Machine-learning estimates for possibly hypothetical materials:

| crystal | symmetry | method | result |
|---|---|---|---|
| LiGe<sub>2</sub>F<sub>6</sub> | #12 | ML-r2SCAN | G 11 GPa |
| Ni<sub>3</sub>Pd<sub>2</sub>Au<sub>10</sub> | #63 | ML-r2SCAN | E<sub>f</sub> 0.0 eV per atom |